Estimates, from a fitted model

Columns: ML-estimated lattice parameter [Å]; ML-estimated total thermal conductivity [W/(m K)]; ML-estimated enthalpy of formation from the elements [eV atom⁻¹]
Cr0.0075TePb0.9925 (Fm-3m, No. 225), 6.55 2.1 -0.36
Ga3Cu0.2Co0.8O0.88 (Pm-3m, No. 221), 5.985 14 -0.71
LaNiHg2 (F-43m), 7.36 14 -0.44
BaSmGe2Al2O2N5 (P6_3mc, No. 186), 6.190 2.9 -1.59
Hf0.99Ti0.01FeSb (F-43m, No. 216), 6.043 9 -0.50
La2Fe2Se3S2 (I4/mmm, No. 139), 5.175 1.3 -1.51
PbMo0.35S0.65O4 (I41/a), 6.003 1.2 -1.61
La3Bi4Au3 (I-43d, No. 220), 10.42 1.2 -0.88
Y3MnGaTe7 (P63), 10.44 0.9 -1.18
Zr0.9Gd0.1Cr2 (P6_3/mmc, No. 194), 7.67 10 -0.02
Nd2Br3N (I4_1/a, No. 88), 7.99 1.2 -2.12
MnGeAs2 (I-42d), 5.622 7.0 -0.18
Li2Ca2C2O7 (P6_122, No. 178), 5.874 2.2 -2.49
SnPPd2 (Fm-3m, No. 225), 6.97 20 -0.54
BaMgTlF6 (P-31c, No. 163), 6.68 1.4 -3.26
BaMgIn2Pt (I4mm, No. 107), 6.077 19 -0.64